Output of a DFT surrogate for real and hypothetical materials.

ML-DFT (r2SCAN) gives non-crystalline As7Ge10In37Se46 (remark: a learned potential made the glass) an ε(0) of 21.0.
an ML model of a dielectric-dependent hybrid + SOC gives the AgNbO3/PbTiO3 interface (substrate: PbHf0.75Sn0.25O3(001)) (remark: this method failed a lab check) an E_v(AgNbO3) - E_v(PbTiO3) of -0.20 eV.
ML-DFT (r2SCAN) gives Ti3Ni21Ir14Rh2O7 in P2_1/m, monoclinic a plasma frequency ω_p of 2.47 eV.
ML-r²SCAN+rVV10 gives LiBiCl4 in P2_1/m, monoclinic an E_form of -1.51 eV atom⁻¹.